Calculated results with some random noise added

crystal & symmetry & case & method & remark & result \\
\hline
3C-silicon carbide & #216 & defect pair of a H interstitial defect and B replacing C (Hᵢ–B_C) & approximate hybrid DFT (HSE06) & - & association energy (neutral defects, positive = bound) 3.07 eV \\
zinc-blende gallium arsenide & #216 & defect pair of Si replacing As and In replacing Ga (Si_As–In_Ga) & approximate hybrid DFT (HSE06) & - & association energy ((In_Ga-Si_As) (q = -1) from In_Ga (q = 0) + Si_As (q = -1), positive = bound) -0.46 eV \\
cubic diamond (carbon) & - & defect pair of Si on a lattice site and Si on a lattice site (Si_C–Si_C) & approximate hybrid DFT (HSE06) & - & association energy ((Si_C-Si_C) (q = -2) from Si_C (q = 0) + Si_C (q = 0) + 2 e⁻, positive = bound) -2.52 eV \\
ferroelectric orthorhombic hafnium oxide & - & defect pair of Ta replacing Hf and Si replacing Hf (Ta_Hf–Si_Hf) & approximate hybrid DFT (HSE06) & - & association energy ((Si_Hf-Ta_Hf) (q = +2) from Si_Hf (q = +1) + Ta_Hf (q = +1), positive = bound) -0.15 eV \\
2H-aluminum nitride & - & defect pair of Zr replacing Al and Ga replacing Al (Zr_Al–Ga_Al) & approximate hybrid DFT (HSE06) & - & association energy ((Ga_Al-Zr_Al) (q = -1) from Ga_Al (q = 0) + Zr_Al (q = -1), positive = bound) -0.45 eV \\
bixbyite indium oxide & - & defect pair of W replacing In and Mg replacing In (W_In–Mg_In) & approximate hybrid DFT (HSE06) & the host may rearrange around Mg_In(+1) & association energy (Fermi level at the host's own trapped hole's level, positive = bound) 0.54 eV \\
β-silicon nitride & #176 & defect pair of an O interstitial defect and Mg replacing Si (Oᵢ–Mg_Si) & approximate hybrid DFT (HSE06) & Mg_Si–O_i(0) can rearrange into a lower defect; Mg_Si–O_i can rearrange into a lower defect & association energy (neutral defects, positive = bound) 1.23 eV \\
diamond-cubic germanium & #227 & defect pair of an O interstitial defect and Si on a lattice site (Oᵢ–Si_Ge) & approximate hybrid DFT (HSE06) & - & association energy (neutral defects, positive = bound) 0.76 eV \\
ordered Hf₀.₅Zr₀.₅O₂ & #7 & defect pair of Ta replacing Hf and La replacing Hf (Ta_Hf–La_Hf), compositionally ordered alloy & approximate hybrid DFT (HSE06) & some electrons of La_Hf–Ta_Hf(-5) may be the host's own; La_Hf–Ta_Hf(-5) may not be converged; some electrons of Ta_Hf(-4) may be the host's own & association energy ((La_Hf-Ta_Hf) (q = -5) from La_Hf (q = -1) + Ta_Hf (q = -4), positive = bound) -0.32 eV \\
wurtzite gallium nitride & #186 & defect pair of a F interstitial defect and a F interstitial defect (Fᵢ–Fᵢ) & approximate hybrid DFT (HSE06) & F_i can rearrange into a lower defect & association energy ((Fᵢ-Fᵢ) (q = -1) from Fᵢ (q = -1) + Fᵢ (q = 0), positive = bound) 1.6 eV \\
alpha-alumina & #167 & defect pair of Zr replacing Al and C replacing Al (Zr_Al–C_Al) & approximate hybrid DFT (HSE06) & C_Al–Zr_Al(-3) has rearranged away from the named sites; the host may rearrange around C_Al–Zr_Al(-3); the host may rearrange around C_Al(-3) & association energy ((C_Al-Zr_Al) (q = -3) from C_Al (q = -3) + Zr_Al (q = 0), positive = bound) 2.91 eV \\
hafnon (hafnium silicate) & - & defect pair of Ti replacing Hf and F replacing O (Ti_Hf–F_O) & approximate hybrid DFT (HSE06) & - & association energy (EF at midgap, positive = bound) 0.59 eV \\